Estimates, from a fitted model

Columns: ML-estimated formation energy [eV/atom]; ML-estimated atomic volume [Å³ per atom]
Cs2Cd3PoI12: -0.81 43.8
O3PaTm: -3.73 14.20
CsRaPbBr5: -1.80 37.9
GeU2H4O10: -2.24 12.77
SrPuO3: -3.45 15.48
Ba2USeO8: -2.71 17.22
U2InH7CO13: -1.87 11.73
UNiO4: -2.61 12.05